Properties predicted by machine learning for known or invented materials:

crystal & symmetry & case & theory & heat of solution from its element [eV] \\
\hline
Cr & Im-3m & dilute Ag solute & ML-r²SCAN & 1.91 \\